Crystal  Theory  Remark  Result
In0.6Ta0.4O1.9/GaN interface  ML-r2SCAN with hybrid band edges  a learned potential made the glass; this method failed a lab check  ΔEc (In0.6Ta0.4O1.9 minus GaN) -0.13 eV
amorphous CaHfO3 on monolayer MoTe2  ML-r2SCAN with hybrid band edges  a learned potential made the glass; this method failed a lab check  ΔEc (CaHfO3 minus MoTe2) 2.83 eV
amorphous In0.7Ti0.3O1N0.43 on GaN  ML-r2SCAN with hybrid band edges  a learned potential made the glass; this method failed a lab check  ΔEc (In0.7Ti0.3O1N0.43 minus GaN) -0.93 eV
Hf0.6In0.4O1.8/single-layer MoSe2 interface  ML-r2SCAN with hybrid band edges  a learned potential made the glass; this method failed a lab check  ΔEc (Hf0.6In0.4O1.8 minus MoSe2) 0.53 eV
Zr0.8Sr0.2O1.1N0.47/4H-SiC interface  ML-r2SCAN with hybrid band edges  a learned potential made the glass; this method failed a lab check  ΔEc (Zr0.8Sr0.2O1.1N0.47 minus 4H-SiC) -0.10 eV
Lu0.9Zr0.1O1.55/single-layer MoS2 interface  ML-r2SCAN with hybrid band edges  a learned potential made the glass; this method failed a lab check  ΔEc (Lu0.9Zr0.1O1.55 minus MoS2) 3.21 eV
Sc0.6Si0.4O1.46N0.16/Ge interface  ML-r2SCAN with hybrid band edges  a learned potential made the glass; this method failed a lab check  ΔEc (Sc0.6Si0.4O1.46N0.16 minus Ge) 3.05 eV
Zn0.9Hf0.1O1.1/InAlAs2 interface  ML-r2SCAN with hybrid band edges  a learned potential made the glass; this method failed a lab check  ΔEc (Zn0.9Hf0.1O1.1 minus InAlAs2) -0.41 eV